Output of a DFT surrogate for possibly hypothetical materials.

ML-r²SCAN+U, with PBEsol+U's ε∞ predicts that GaTi2TaO8 [Amm2] has a static dielectric constant κ of 73.